Estimates for ideal, clean interfaces

At the ML-estimated r²SCAN+rVV10 level, a film of tetragonal AgGaSe₂(101) on tetragonal Sr₄As₂O(110) shows a work of separation W_sep of 1 J/m2.